Estimated by a model fitted to DFT

Formula & Symmetry & Case & Method & Migration barrier [eV] \\
\hline
θ-aluminum(III) oxide & - & V$_{Al}$-mediated Fe$_{Al}$ diffusion, 1- charge state & ML-predicted HSE & 2.96 \\
bixbyite yttrium sesquioxide & - & interstitial sulfur diffusion, 2+ charge state & ML-predicted HSE & 1.65 \\
ZnSe & F-43m & Fe migration by the vacancy mechanism, zinc-blende, on Zn's site, paired with a vacancy of Zn, charge -1 & ML-estimated r²SCAN & 1.37 \\
bixbyite diindium trioxide & - & interstitial germanium diffusion, 4+ charge state & ML-HSE & 1.48 \\
zinc-blende ZnTe & - & interstitial tungsten diffusion, 2+ charge state & ML-predicted r²SCAN & 1.18 \\
polar orthorhombic hafnium(IV) oxide & - & interstitial sulfur diffusion, neutral charge state & ML-predicted HSE & 1.03 \\
hexagonal lanthanum sesquioxide & - & interstitial zirconium diffusion, 4+ charge state & surrogate HSE & 1.68 \\
rhombohedral yttrium oxide fluoride & - & V$_{Y}$-mediated Fe$_{Y}$ diffusion, 3- charge state & ML-predicted HSE & 2.97 \\
diamond-cubic carbon & - & interstitial zinc diffusion, 2+ charge state & ML-predicted r²SCAN & 2.07 \\
orthorhombic yttrium(III) fluoride & - & interstitial arsenic diffusion, 5+ charge state & ML-r²SCAN & 2.33 \\
Ga2O3 & C2/m & Sn migration by the interstitial mechanism, β-phase, charge 0 & surrogate r²SCAN & 0.58 \\
SnO2 & P42/mnm & Sb migration by the interstitial mechanism, rutile, charge +1 & ML-predicted HSE & 0.82 \\
4H-carborundum & - & interstitial cadmium diffusion, neutral charge state & ML-estimated r²SCAN & 0.88 \\
GaAs & F-43m & Na migration by the vacancy mechanism, zinc-blende, on Ga's site, paired with a vacancy of Ga, charge -5 & ML-estimated r²SCAN & 2.13 \\
rock-salt magnesium monoxide & - & V$_{Mg}$-mediated Cu$_{Mg}$ diffusion, 3- charge state & surrogate r²SCAN & 1.75 \\
ordered ferroelectric hafnium zirconate & - & interstitial iron diffusion, 4+ charge state & ML-estimated HSE & 2.48 \\
anatase titanium(IV) oxide & - & V$_{Ti}$-mediated Mo$_{Ti}$ diffusion, 2- charge state & estimated r²SCAN & 2.65 \\
β-trisilicon tetranitride & - & interstitial carbon diffusion, neutral charge state & surrogate HSE & 1.2 \\
fcc copper & - & V$_{Cu}$-mediated Te$_{Cu}$ diffusion & estimated r²SCAN & 0.85 \\
garnet Y$_3$Al$_5$O$_{12}$ & - & interstitial tantalum diffusion, 1+ charge state & ML-estimated HSE & 1.2 \\
cuprite red copper oxide & - & interstitial iron diffusion, 3+ charge state & ML-estimated r²SCAN & 0.39 \\
wurtzite aluminium nitride & - & interstitial manganese diffusion, neutral charge state & estimated r²SCAN & 1.27 \\
tetragonal strontium titanium trioxide & - & interstitial fluorine diffusion, 1+ charge state & ML-HSE & 2.16 \\
zinc-blende ZnS & - & interstitial germanium diffusion, 1+ charge state & surrogate r²SCAN & 0.81 \\